Surrogate-model predictions (not first-principles results)

Al2 La1 Sb4 Sr2(1 1 0) slab (C2/m) / ML-r2SCAN+rVV10 / surface energy 0.59 J m-2
Cr3 Ge1(1 0 0) slab (P42/n) / ML-PBEsol / surface energy 2.42 J m-2
CdGeP2 (I-42d), (213) surface / ML-r2SCAN+rVV10 / surface energy 0.93 J m-2
La6AuTe5 (P-3m1), (10-11) surface / ML-r²SCAN / surface energy 0.67 J m-2
Ca6 Cd3 Cu4 Sb14(1 1 0) slab (P-4m2) / ML-r2SCAN+rVV10 / surface energy 0.65 J m-2
C3 Sn2 W1(1 0 1) slab (Imm2) / ML-r²SCAN / surface energy 0.71 J m-2
iron mononitride (FeN) (Pnma), (2 1 0) facet / ML-r²SCAN / surface energy 1.36 J m-2
Al1 Ca1 O4 Rh1(1 0 0) slab (Cmcm) / ML-r²SCAN / surface energy 1.41 J m-2